Learned estimates of DFT results for possibly hypothetical materials (not first-principles results)

ML-r²SCAN run on Gd2Au2Sn (P-31m) finished: average acoustic velocity = 1.9 km s⁻¹